Estimates, from a fitted model

# ML-estimated Knoop hardness [GPa]; ML-estimated shear modulus [GPa]; ML-estimated average volume per atom [Å³]; ML-estimated thermal conductivity [W/(m K)]; ML-estimated Debye temperature θ_D [K]
Sc0.81Yb0.19BO3 is 9 71 10.54 8 614
B1 Nb3 O1 (space group Cmcm) is 16 129 12.85 28 486
Co7 Hf1 Sc1 Si8 Zr4 is 13 103 14.45 11 491
ZrNbCl is 3.7 40.2 20.5 7.1 287
GeHgRb2SSe3 (space group Cm) is 1.0 10.6 29.7 0.45 151
C1 F7 S1 is 1.0 3.60 14.29 1.3 162
C2 Nd1 O6 Rb1 is 3.2 25.5 13.87 1.4 337
Ta1 Te1 is 2.3 28.8 23.8 6.2 183